ML-r2SCAN+rVV10 and r2SCAN gives YInSnS4 (space group Pc) a band center of the strongest IR absorption of 194 cm^-1.
ML-r2SCAN gives ZnLiN (space group P2_1/c, #14) a band center of the strongest IR absorption of 433 cm^-1.
ML-r2SCAN gives Ca2Si5N8 (space group Cc) a band center of the strongest IR absorption of 866 cm^-1.
ML-r2SCAN predicts that BiTa3As6O24 (space group Fmmm, #69) has a band center of the strongest IR absorption of 735 cm^-1.
ML-r2SCAN predicts that Mg2Ge5N8 (space group Cc, #9) has a band center of the strongest IR absorption of 665 cm^-1.
ML-r2SCAN+U and HSE06 gives MoZrCa2O6 (space group P4/nmm, #129) a band center of the strongest IR absorption of 399 cm^-1.
ML-r2SCAN+rVV10 and r2SCAN gives ordered Al0.5Ga0.5Sb (space group P-4m2, #115) a band center of the strongest IR absorption of 321 cm^-1.
ML-r2SCAN predicts that SnCr6Mg (space group Cmcm, #63) has a band center of the strongest IR absorption of 244 cm^-1.
ML-r2SCAN predicts that MoY2Ba3O9 (space group C2/c, #15) has a band center of the strongest IR absorption of 412 cm^-1.
ML-PBEsol+U predicts that MnTeO3 (space group R-3c, #167) has a band center of the strongest IR absorption of 516 cm^-1.
ML-r2SCAN+U and HSE06 gives NbTi2O5N (space group P2_1/c, #14) a band center of the strongest IR absorption of 363 cm^-1.
ML-r2SCAN predicts that Al2Np7Ce7S31 (space group P2_1, #4) has a band center of the strongest IR absorption of 258 cm^-1.
ML-r2SCAN+U and HSE06 gives CrCaGe4O10 (space group P4/ncc, #130) a band center of the strongest IR absorption of 785 cm^-1.
ML-r2SCAN+U and HSE06 gives CuScGaF6 (space group P312) a band center of the strongest IR absorption of 403 cm^-1.
ML-r2SCAN gives Lu2BaGe2O8 (space group C2/c, #15) a band center of the strongest IR absorption of 682 cm^-1.
ML-r2SCAN gives NdHF10Bi2 (space group P2_1/m, #11) a band center of the strongest IR absorption of 1400 cm^-1.
ML-r2SCAN+U and HSE06 predicts that V2CaF6 (space group P-31m, #162) has a band center of the strongest IR absorption of 390 cm^-1.
ML-r2SCAN predicts that CaZn2GeWO8 (space group R3, #146) has a band center of the strongest IR absorption of 474 cm^-1.
ML-r2SCAN gives TmGdBaGe2O8 (space group Cmm2, #35) a band center of the strongest IR absorption of 623 cm^-1.
ML-r2SCAN+U and HSE06 predicts that TaAlO4 (space group I4_1md, #109) has a band center of the strongest IR absorption of 353 cm^-1.
ML-r2SCAN predicts that Ba2NH (space group Fd-3m) has a band center of the strongest IR absorption of 168 cm^-1.
ML-r2SCAN gives Au2O3 (space group Fdd2, #43) a band center of the strongest IR absorption of 609 cm^-1.
ML-r2SCAN+rVV10 and r2SCAN predicts that K3MnAl3SiAg2Te10 (space group P-1, #2) has a band center of the strongest IR absorption of 337 cm^-1.
ML-r2SCAN predicts that Al2Si2O7 (space group C2/m, #12) has a band center of the strongest IR absorption of 974 cm^-1.